# Neural-network predictions for real and hypothetical materials

At the ML-DFT (r2SCAN) level, SnZnB2O5 (C2) shows a r2SCAN-calculated ε_inf of 3.71.